Values estimated by a neural network for possibly hypothetical materials.

- amorphous Ge34In7Se59: ML-r2SCAN+rVV10 (remark: a learned potential made the glass) Young modulus 24.0 GPa
- Ra3CoTa2O9 (space group P-3m1): ML-r2SCAN+U (remark: without LO-TO splitting) highest-frequency Γ mode without LO–TO splitting 797 cm⁻¹